Estimated by a model fitted to DFT

According to estimated DFT-HSE06, the Cl-Ga pair (Cl_i–Ga_As) in zinc blende GaAs (space group F-43m) has an E_bind (neutral pair from neutral constituents, isolated defects minus complex) of 1.56 eV.
At the ML-predicted DFT-HSE06 level, the Ni-Te pair (Ni_i–Te_O) in monoclinic HfO2 (remark: shallow levels aren't counted) shows a (4+/2+) thermodynamic transition level above the valence band edge of 1.48 eV.
According to ML-predicted DFT-HSE06, the Cl-Mg pair (Cl_i–Mg_C) in 4H-SiC (space group P63mc) (remark: shallow levels aren't counted) has a (1+/0) thermodynamic transition level above the valence band edge of 1.29 eV.
At the surrogate DFT-HSE06 level, Fe on Al's site next to a vacancy of Al in wurtzite AlN (space group P63mc) (remark: shallow levels aren't counted) shows a (1−/2−) thermodynamic transition level above the valence band edge of 2.38 eV.
At the ML-predicted DFT-HSE06 level, the N-La pair (N_O–La_Sc) in C-type Sc2O3 (remark: shallow levels aren't counted) shows a (2+/1+) thermodynamic transition level above the valence band edge of 1.84 eV.
At the ML-predicted DFT-HSE06 level, Y on Si's site next to interstitial Be in alpha-quartz SiO2 (space group P3221) shows an E_bind (Y_Si′ + Be_i•• -> (Y_Si–Be_i)•, isolated defects minus complex) of 3.27 eV.
At the estimated DFT-HSE06 level, P on O's site next to Si on Al's site in α-Al2O3 (space group R-3c) shows an E_bind (P_O••••• + Si_Al• -> (P_O–Si_Al)••••••, isolated defects minus complex) of -1.24 eV.
At the surrogate DFT-HSE06 level, B on Ga's site next to F on O's site in beta-Ga2O3 (space group C2/m) shows an E_bind (B_Ga× + F_O• -> (B_Ga–F_O)•, isolated defects minus complex) of 0.49 eV.
According to estimated DFT-HSE06, the Na-Mo pair (Na_Sn–Mo_Sn) in rutile SnO2 (remark: shallow levels aren't counted) has a (0/1−) thermodynamic transition level above the valence band edge of 0.99 eV.
According to ML-predicted DFT-HSE06, migration of the Ru interstitial in zinc blende BN (charge state 0) has a migration barrier of 1.65 eV.
According to surrogate DFT-HSE06, the N-Sr pair (N_i–Sr_Zr) in m-ZrO2 (remark: shallow levels aren't counted) has a (3+/1+) thermodynamic transition level above the valence band edge of 0.8 eV.
According to ML-predicted DFT-HSE06, the P-O pair (P_S–O_S) in zinc blende ZnS (space group F-43m) (remark: shallow levels aren't counted) has a (1+/0) thermodynamic transition level above the valence band edge of 0.64 eV.